# Values estimated by a neural network for real and hypothetical materials (not simulated directly)

According to ML-DFT (r2SCAN), BaCa2Y2Ga2 in R-3m, No. 166 has a Poisson ratio of 0.240.